Machine-learning estimates for materials that may not exist (not simulated directly).

crystal & symmetry & theory & conduction-band effective mass [m0] \\
\hline
Li$_3$Ca$_2$RhO$_6$ & C2/m & ML-r²SCAN & 8.8 \\